Surrogate-model predictions

1. hexagonal La2O3, substitutional Nb on the La site complexed with substitutional I on the O site: estimated HSE06 binding energy Eb for neutral pair from neutral constituents (positive means attraction) 1.29 eV
2. alpha-SnO [No. 129], substitutional Y on the Sn site complexed with substitutional Lu on the Sn site: ML-HSE06 binding energy Eb for (Lu_Sn–Y_Sn)^{0} formed from Lu_Sn^{-1} + Y_Sn^{+1} (positive means attraction) 0.24 eV
3. cubic MgO [No. 225], substitutional Y on the Mg site complexed with substitutional Ag on the Mg site: ML-predicted HSE06 binding energy Eb for (Ag_Mg–Y_Mg)^{+2} formed from Ag_Mg^{+1} + Y_Mg^{+1} (positive means attraction) -0.28 eV
4. HfSiO4 [I41/amd], I on O's site next to Si on Hf's site: ML-predicted HSE06 binding energy Eb for (I_O–Si_Hf)^{-1} formed from I_O^{+1} + Si_Hf^{-2} (positive means attraction) 2.6 eV
5. ZnSe [F-43m], C migration by the vacancy mechanism, zinc-blende, on Se's site, paired with a vacancy of Se, charge 0: ML-predicted HSE06 migration barrier 1.98 eV
6. cubic Y2O3 [No. 206], Li interstitial defect complexed with substitutional Fe on the Y site: ML-HSE06 binding energy Eb for neutral pair from neutral constituents (positive means attraction) 3.02 eV
7. wurtzite GaN [P63mc], I on N's site next to interstitial K: ML-predicted HSE06 binding energy Eb for EF at the VBM (positive means attraction) -0.78 eV
8. rhombohedral AlLaO3, C interstitial defect complexed with substitutional Hf on the Al site: ML-predicted HSE06 (remark: shallow levels aren't counted) (+1/0) thermodynamic transition level above the valence band edge 3.55 eV